Machine-learning estimates for real and hypothetical materials (not calculations):

According to ML-r2SCAN+rVV10, Bi<sub>3</sub>CrSe<sub>6</sub> (P2<sub>1</sub>/m, monoclinic) has a CBM effective mass of 0.8 mₑ.
At the ML-r2SCAN+U level, Sr<sub>4</sub>Mn<sub>5</sub>Cu<sub>9</sub>As<sub>12</sub>O<sub>50</sub> (Cmm2, orthorhombic) shows a CBM effective mass of 6 mₑ.
At the ML-r²SCAN level, BePbN<sub>2</sub> (Fd-3m, cubic) shows a CBM effective mass of 0.20 mₑ.
At the ML-r²SCAN level, Cu<sub>2</sub>C<sub>3</sub>N<sub>3</sub>H<sub>3</sub>I<sub>2</sub> (Cmc2<sub>1</sub>, orthorhombic) shows a CBM effective mass of 4 mₑ.
According to ML-r²SCAN, Na<sub>2</sub>LiTm<sub>2</sub>TlF<sub>10</sub> (P2<sub>1</sub>/c, monoclinic) has a CBM effective mass of 1.5 mₑ.
According to ML-HSE06 with spin-orbit coupling where it matters, over all directions, Ba<sub>5</sub>SrTlVO<sub>14</sub> (P-1, triclinic) has a CBM effective mass of 1.6 mₑ.
According to ML-r²SCAN, CsBeH3 (C2/m) has a CBM effective mass of 0.8 mₑ.
At the ML-r2SCAN+rVV10 level, CsLaSiS<sub>4</sub> (P2<sub>1</sub>/m, monoclinic) shows a CBM effective mass of 1.4 mₑ.
According to ML-r2SCAN+U, BiNi<sub>2</sub>SbO<sub>6</sub> (R3, rhombohedral) has a CBM effective mass of 1.4 mₑ.
According to ML-r²SCAN, AsMg2O2(PO4) (Cmcm) has a CBM effective mass of 1.2 mₑ.
At the ML-r2SCAN+rVV10 level, Na9Be8Co3As4S11 (P21) shows a CBM effective mass of 4 mₑ.
At the ML-r2SCAN+rVV10 level, Ca2SnGeSb2P2 (P-1) shows a CBM effective mass of 0.3 mₑ.
According to ML-r2SCAN+rVV10, NaLiV<sub>2</sub>Mo<sub>2</sub>O<sub>12</sub> (P-1, triclinic) has a CBM effective mass of 6 mₑ.
According to ML-r2SCAN+U, AlAsWO6 (P-31c) has a CBM effective mass of 1.0 mₑ.
According to ML-r2SCAN+rVV10, CaMnSiS<sub>4</sub> (Pmn2<sub>1</sub>, orthorhombic) has a CBM effective mass of 2.2 mₑ.
At the ML-r2SCAN+rVV10 level, S<sub>4</sub>Br<sub>2</sub>O<sub>15</sub> (P1, triclinic) shows a CBM effective mass of 8 mₑ.
At the ML-r2SCAN+rVV10 level, YAgS<sub>2</sub> (P-1, triclinic) shows a CBM effective mass of 0.6 mₑ.
According to ML-r2SCAN+rVV10, C8H10BaN2O7 (C2/c) has a CBM effective mass of 6 mₑ.
According to ML-r²SCAN, Ba<sub>2</sub>IrS<sub>4</sub> (P2<sub>1</sub>/c, monoclinic) has a CBM effective mass of 7 mₑ.
At the ML-r2SCAN+U level, Mg5MnV2O8 (Pm) shows a CBM effective mass of 0.4 mₑ.
According to ML-r2SCAN+rVV10, FrAsCl6 (C2/c) has a CBM effective mass of 1.5 mₑ.
According to ML-r²SCAN, Tm<sub>2</sub>HfO<sub>5</sub> (C2/c, monoclinic) has a CBM effective mass of 0.7 mₑ.
At the ML-r²SCAN level, Cu2PdCl8 (Pm) shows a CBM effective mass of 5 mₑ.
At the ML-r2SCAN+rVV10 level, BaGe2S5 (P-1) shows a CBM effective mass of 0.8 mₑ.
At the ML-r²SCAN level, Na<sub>2</sub>TcO<sub>4</sub>F (I4<sub>1</sub>/amd, tetragonal) shows a CBM effective mass of 5 mₑ.
At the ML-r²SCAN level, Ca<sub>2</sub>Mn<sub>3</sub>O<sub>8</sub> (P31m, trigonal) shows a CBM effective mass of 2.6 mₑ.
According to ML-r2SCAN+rVV10, BiC<sub>2</sub>O<sub>4</sub>·4H<sub>2</sub>O (P3<sub>1</sub>21, trigonal) has a CBM effective mass of 8 mₑ.
At the ML-r2SCAN+rVV10 level, Li7Mg14GaAg7Br44 (P1) shows a CBM effective mass of 4 mₑ.
At the ML-r2SCAN+rVV10 level, Ag4TeS (I41md) shows a CBM effective mass of 0.19 mₑ.
At the ML-r2SCAN+rVV10 level, C14H11ClAs2O4Po (P21) shows a CBM effective mass of 5 mₑ.
At the ML-r²SCAN level, CsTe3AtW9S2O44 (C2/m) shows a CBM effective mass of 1.4 mₑ.
According to ML-r2SCAN+rVV10, C13H10Cl2N2ErS (P-1) has a CBM effective mass of 6 mₑ.